Compound, Symmetry, System, Theory, Remark, Result
HfBeMgO4, Pnma, -, ML-HSE06 hybrid DFT, -, low-frequency dielectric constant 13.6
Sn5RhZr, P4/mmm, -, ML-r2SCAN meta-GGA, -, ΔE_f -0.23 eV/atom
amorphous Al53Sr29B18 oxynitride with 31% N, -, -, ML-r2SCAN+rVV10, a learned potential made the glass, energy of formation from the elements -2.54 eV/atom
amorphous Si20.7Ti12.7O66.7, -, -, ML-r2SCAN meta-GGA, a learned potential made the glass, estimated energy gap including band tails 3.36 eV
Ti4ZnC2, Cmcm, (130) surface, ML-r2SCAN+rVV10, -, E_vac − E_F 4.12 eV
Ta21Al3Si50Rh6(1 0 3) surface, F222, -, an ML model of the study of adsorption in HSE06 (starting from r2SCAN+rVV10's structures), -, ΔE_S* (HSE06) -1.95 eV
amorphous Y20Si15.2La1.8O63, -, -, an ML model of a learned potential, -, specific mass 4.24 g/cm³
pyrite-type PdSb2(110) contact to tetragonal BaHI(001), -, -, ML-r2SCAN+rVV10 with HSE06 band edges, this method failed a lab check, Schottky barrier to the conduction band 1.83 eV